Estimates for ideal, clean interfaces

Task: estimate the ML-r2SCAN+rVV10 result for the MgCu2-type ScNi$_{2}$(111)/cubic Co$_{2}$MnGa(100) interface.
Answer: work of separation (WoS) 4.44 J/m^2

Task: estimate the ML-r2SCAN+rVV10 result for the orthorhombic CaTiO$_{3}$(010)/hexagonal PbI$_{2}$(0001) [4H polytype] interface.
Answer: work of separation (WoS) 0.32 J/m^2

Task: estimate the ML-r2SCAN+rVV10 result for Fe(110) on Nb-ended Nb2AlC(0001) (211 MAX structure) (remark: this method has passed no lab check, and failed one on pairs that react).
Answer: interfacial cleavage energy 5.1 J/m^2

Task: estimate the ML-r2SCAN+rVV10 result for the hexagonal Zr(10$\bar{1}$0)/cubic CsPbF$_{3}$(100) interface (remark: this method failed a lab check: work of separation).
Answer: work of separation (WoS) 1.88 J/m^2